Learned estimates of DFT results for materials that may not exist:

formula; symmetry; theory; remark; bandgap (r2SCAN, SOC included) [eV]
AgAs2Ga3Se2; No. 115; ML-r2SCAN with spin–orbit coupling; -; 0.4
Ge2O6Ti; No. 14; ML-r2SCAN with spin–orbit coupling; -; 3.3
GePbS2; No. 160; ML-r2SCAN with spin–orbit coupling; -; 0.4
C7H12ClO6As; No. 2; ML-r2SCAN with spin–orbit coupling; -; 4.1
KIF2; R-3m; ML-r2SCAN with spin–orbit coupling; -; 2.0
Cs4CuF10O2PuTl2; No. 107; ML-r2SCAN with spin–orbit coupling; -; 1.0
La2NiSrTe5; No. 62; ML-r2SCAN with spin–orbit coupling; -; 0.4
NiSc2O4; Cmcm; ML-r2SCAN with spin–orbit coupling; -; 2.2
AlBiLuO6Y; No. 166; ML-r2SCAN with spin–orbit coupling; -; 2.7
Li4GdGaIBr9; P21/c; ML-r2SCAN with spin–orbit coupling; -; 2.6
SrSnWO6; P-1; ML-r2SCAN with spin–orbit coupling; -; 3.4
AsNi2O7Se; No. 8; ML-r2SCAN with spin–orbit coupling; -; 1.6
Br8CsH2V; No. 12; ML-r2SCAN with spin–orbit coupling; -; 0.5
Ga4SnC4; P63mc; ML-r2SCAN with spin–orbit coupling; -; 0.5
BrClH4O4Tm2; No. 81; ML-r2SCAN with spin–orbit coupling; 4f levels left out; 5.0
O2S6Sr3V2; No. 164; ML-r2SCAN with spin–orbit coupling; -; 1.3
Ti3Sb4O12; I-43d; ML-r2SCAN with spin–orbit coupling; -; 3.6
BaF9Na3Pb2; No. 164; ML-r2SCAN with spin–orbit coupling; -; 4.4
C6H16Br4Cu2N2; No. 148; ML-r2SCAN with spin–orbit coupling; -; 2.6
F7HfK3; No. 8; ML-r2SCAN with spin–orbit coupling; -; 7.0
Li16N22O; No. 2; ML-r2SCAN with spin–orbit coupling; -; 1.0
At2Bi2STe; No. 156; ML-r2SCAN with spin–orbit coupling; -; 0.0
F6H8O6Si20; No. 2; ML-r2SCAN with spin–orbit coupling; -; 1.6
C9H8AgAs5O3S2; No. 4; ML-r2SCAN with spin–orbit coupling; -; 2.3
BaS3O10; P21/c; ML-r2SCAN with spin–orbit coupling; -; 6.0
C4F18P2Sb2Zn; No. 14; ML-r2SCAN with spin–orbit coupling; -; 5.2
RaPtTeO6; Pm; ML-r2SCAN with spin–orbit coupling; -; 2.1
GeP2Se6; No. 146; ML-r2SCAN with spin–orbit coupling; -; 0.6
BaI4Rb2; No. 122; ML-r2SCAN with spin–orbit coupling; -; 4.0
Br5ClRb2Zr; No. 107; ML-r2SCAN with spin–orbit coupling; -; 2.9
CaO3RaZn; No. 63; ML-r2SCAN with spin–orbit coupling; -; 2.9
Cu3(N2H4)(BH4)3; P21; ML-r2SCAN with spin–orbit coupling; -; 3.1